# A fitted model's guesses for known or invented materials

| Crystal | Space group | Functional | Remark | Result |
|---|---|---|---|---|
| GeO6VY | #102 | ML-r2SCAN+U | - | width of the largest phonon bandgap 20 cm-1 |
| amorphous Fe73Nb15Zr12 | - | ML-r2SCAN | a learned potential made the glass | average bond length 2.726 angstrom |
| Ti5B4S3 | P-6m2 | ML-r2SCAN | - | real relative permittivity (n² − k²) at 633 nm 3.5 |
| B8HfTi3W4 | #10 | ML-r2SCAN | - | density of states at the Fermi level 0.276 per eV per atom |